intermetallic Ca$_2$Zr$_3$Cu$_3$ in P6$_3$/mcm, no. 193; ML-r2SCAN; Young's modulus: 67 GPa
Sc3AlSe6 in Cmc21; ML-r2SCAN+rVV10; Young's modulus: 80 GPa
MgZn$_4$Lu$_2$O$_8$ (magnesium zinc lutetium oxide) in R3m, no. 160; ML-r2SCAN+U; Young's modulus: 135 GPa
C$_{16}$H$_{14}$Cl$_2$Li$_2$N$_2$O$_2$ in P2$_1$/c, no. 14; ML-r2SCAN+rVV10; Young's modulus: 14.5 GPa
Pt$_8$ReO$_{32}$PTe$_6$ in P2, no. 3; ML-r2SCAN; Young's modulus: 81 GPa
Zn$_2$CrBa$_3$RbGe$_3$O$_{14}$ in P2$_1$, no. 4; ML-r2SCAN; Young's modulus: 73 GPa
intermetallic Sc$_3$Cu$_2$Au$_4$ in C2/m, no. 12; ML-r2SCAN; Young's modulus: 101 GPa
Ba$_3$Al$_6$SbPt$_4$Pb$_3$ in P3m1, no. 156; ML-r2SCAN; Young's modulus: 65 GPa